crystal  method  remark  work per unit area to separate the interface into two free surfaces [J/m2]
P-6m2 WC(10-10) on P63/mmc MoSe2(0001)  ML-r2SCAN+rVV10  this method failed a lab check  0.44
rhombohedral KLaS2 (0001) on α-CaF2 (110), coincidence cell 2  ML-r2SCAN+rVV10  this method failed a lab check  0.42
Pa-3 CuS2(100) on C2/m Y2Si2O7(110)  ML-r2SCAN+rVV10  this method failed a lab check  0.49
Pnma GdScO3(100) on F-43m NbFeSb(110)  ML-r2SCAN+rVV10  this method failed a lab check  2.15
tetragonal TaP (103) on fcc Cu (100)  ML-r2SCAN+rVV10  this method failed a lab check  2.80
NaCl-type LiI (110) on tetragonal CsAuCl3 (112)  ML-r2SCAN+rVV10  this method failed a lab check  0.33
rutile-type RuO2 (110) on rhombohedral HgIn (11-20)  ML-r2SCAN+rVV10  this method failed a lab check  1.66
P42/mnm Bi2MgO6(110) on I4/mmm Mn2Au(110)  ML-r2SCAN+rVV10  this method failed a lab check  4.37